Estimated by a model fitted to DFT

With ML-estimated r²SCAN+rVV10, we obtain for Cmcm Fe3Al2Si4(021) on R-3m CuRhO2(10-14) (remark: this method failed a lab check: work of separation) an interfacial work of separation of 3.09 J/m2.
With ML-estimated r²SCAN+rVV10, we obtain for Ni3B (001) (Pnma) with a Hf2S (10-12) (P63/mmc) overlayer an interfacial work of separation of 4.46 J/m2.
With ML-estimated r²SCAN+rVV10, we obtain for Ba4Sb2O (101) (I4/mmm) with a Bi2MoO6 (120) (Pca21) overlayer an interfacial work of separation of 1.41 J/m2.
With ML-estimated r²SCAN+rVV10, we obtain for TiC (100) (Fm-3m) with a LaMg2 (110) (Fd-3m) overlayer an interfacial work of separation of 2.15 J/m2.
With ML-estimated r²SCAN+rVV10, we obtain for V8N (100) (P42/mnm) with a RuAl (100) (Pm-3m) overlayer an interfacial work of separation of 7.03 J/m2.
Calculations on NbB (001) (Cmcm) with a Pd3S (110) (Cmcm) overlayer with ML-estimated r²SCAN+rVV10 yield an interfacial work of separation of 4.17 J/m2.
With ML-estimated r²SCAN+rVV10, we obtain for WSe2 (0001) (P63/mmc) with a Ca2Ge (100) (Pnma) overlayer an interfacial work of separation of 0.65 J/m2.
Calculations on ZnTiO3 (0001) (R-3) with a NdB6 (111) (Pm-3m) overlayer with ML-estimated r²SCAN+rVV10 (remark: this method failed a lab check: work of separation) yield an interfacial work of separation of 1.22 J/m2.
With ML-estimated r²SCAN+rVV10, we obtain for Fm-3m ScAs(100) on P63/mcm Ti5Si3(10-10) an interfacial work of separation of 2.55 J/m2.
Calculations on Pm-3m ZrIr3(100) on R-3m TlBiS2(10-11) with ML-estimated r²SCAN+rVV10 (remark: this method failed a lab check: work of separation) yield an interfacial work of separation of 2.48 J/m2.
With ML-estimated r²SCAN+rVV10, we obtain for NiBr2 (0001) (R-3m) with a Nb2AlC (10-10) (P63/mmc) overlayer (remark: this method failed a lab check: work of separation) an interfacial work of separation of 0.55 J/m2.
Calculations on NaErS2 (0001) (R-3m) with an Ag (100) (Fm-3m) overlayer with ML-estimated r²SCAN+rVV10 (remark: this method failed a lab check: work of separation) yield an interfacial work of separation of 0.36 J/m2.
With ML-estimated r²SCAN+rVV10, we obtain for Ta4AlC3 (0001) (P63/mmc) with a Mg (0001) (P63/mmc) overlayer an interfacial work of separation of 3.25 J/m2.
Calculations on Pm-3m Ni3Si(100) on Pm-3n V3Sn(100) with ML-estimated r²SCAN+rVV10 yield an interfacial work of separation of 4.86 J/m2.
Calculations on Fe (110) (Im-3m) with a FePt (100) (P4/mmm) overlayer with ML-estimated r²SCAN+rVV10 yield an interfacial work of separation of 4.43 J/m2.
Calculations on Pnnm CaBr2(110) on P3121 AlPO4(0001) with ML-estimated r²SCAN+rVV10 yield an interfacial work of separation of 1.06 J/m2.
With ML-estimated r²SCAN+rVV10, we obtain for Hf (0001)/Si-terminated Mo5Si3 (110) (remark: this method has passed no lab check, and failed one on pairs that react) an interfacial work of separation of 3.72 J/m2.
Calculations on LaRu2 (110) (Fd-3m) with a Ru (0001) (P63/mmc) overlayer with ML-estimated r²SCAN+rVV10 yield an interfacial work of separation of 4.1 J/m2.
Calculations on MgPd (100) (Pm-3m) with an Ir2P (110) (Fm-3m) overlayer with ML-estimated r²SCAN+rVV10 yield an interfacial work of separation of 3.19 J/m2.
Calculations on In (110) (I4/mmm) with a PrH2 (111) (Fm-3m) overlayer with ML-estimated r²SCAN+rVV10 yield an interfacial work of separation of 1.2 J/m2.
With ML-estimated r²SCAN+rVV10, we obtain for GaS (0001) (P63/mmc) with a BN (0001) (P63/mmc) overlayer an interfacial work of separation of 0.32 J/m2.
Calculations on RbTmS2 (10-14) (R-3m) with a BaNiO3 (10-10) (P63/mmc) overlayer with ML-estimated r²SCAN+rVV10 yield an interfacial work of separation of 0.58 J/m2.
With ML-estimated r²SCAN+rVV10, we obtain for NbAu2 (10-10) (P6/mmm) with a HfRu (110) (Pm-3m) overlayer an interfacial work of separation of 5 J/m2.
With ML-estimated r²SCAN+rVV10, we obtain for FeAs2 (101) (Pnnm) with a NbGa3 (001) (I4/mmm) overlayer (remark: this method failed a lab check: work of separation) an interfacial work of separation of 2.48 J/m2.